| formula | symmetry | theory | Vd |
|---|---|---|---|
| Ga₅AgS₈ | P4̄ | ML-r2SCAN+rVV10 shifted to the HSE06 gap | 15.3 |
| KSbC₂O₆ | C2/c | ML-r2SCAN shifted to the HSE06 gap | 35.5 |
| Mo₂O₅F₂ | Fmm2 | ML-r2SCAN shifted to the HSE06 gap | 19.1 |
| TaYCa₂O₆ | P2₁/c | ML-r2SCAN shifted to the HSE06 gap | 38.3 |
| Ir₂CuO₅ | Cmcm | ML-r2SCAN shifted to the HSE06 gap | 8.5 |
| CuSeSO₆F₂ | I4̄m2 | ML-r2SCAN+U shifted to the HSE06 gap | 31.9 |
| C14H11N3O4 | P21 | ML-r2SCAN shifted to the HSE06 gap + SOC | 10.7 |
| Ba2ZnNiO5 | Pmc21 | ML-r2SCAN+U shifted to the HSE06 gap | 8.3 |
| C₁₂H₁₂N₈NiO | P3₁ | ML-r2SCAN+rVV10 shifted to the HSE06 gap | 36.2 |
| RbPbF3 | R3c | ML-r2SCAN shifted to the HSE06 gap + SOC | 25.9 |
| Al₂NdInCl₈ | P3̄m1 | ML-r2SCAN+rVV10 shifted to the HSE06 gap | 26.7 |
| Li₆SnTe₃Pb₂Cl₁₈ | R3 | ML-r2SCAN+rVV10 shifted to the HSE06 gap | 8.8 |
| Mg2ZnO3 | Cc | ML-r2SCAN shifted to the HSE06 gap | 35.1 |
| Pu₈YLa₇Ba₁₆O₄₈ | P1̄ | ML-r2SCAN shifted to the HSE06 gap | 27.7 |
| MnGeO4 | C2/c | ML-r2SCAN+U shifted to the HSE06 gap | 14.5 |
| C₅H₅NCl₂ | P2₁/m | ML-r2SCAN+rVV10 shifted to the HSE06 gap | 17.6 |
| Rb2SiF6 | Fm-3m | ML-r2SCAN shifted to the HSE06 gap + SOC | 116 |
| Cs₃BNb₂O₈ | P3̄m1 | ML-r2SCAN shifted to the HSE06 gap | 40.2 |
| C₂₂H₂₈MnN₂O₁₀ | P1̄ | ML-r2SCAN+rVV10 shifted to the HSE06 gap | 28.1 |
| C₂H₆Zn₃I₆N₂O₂ | Pnnm | ML-r2SCAN+rVV10 shifted to the HSE06 gap | 21.1 |
| C4H6Bi6O6 | P-1 | ML-r2SCAN+rVV10 shifted to the HSE06 gap | 8.8 |
| Ge₆H₁₀N₃O₆PZn | P1̄ | ML-r2SCAN+rVV10 shifted to the HSE06 gap | 23.3 |
| Ba2Cd2P2Te2O13 | C2/c | ML-r2SCAN shifted to the HSE06 gap | 37.5 |
| Ta₂YDy₂LaO₁₁ | P1̄ | ML-r2SCAN shifted to the HSE06 gap | 40.1 |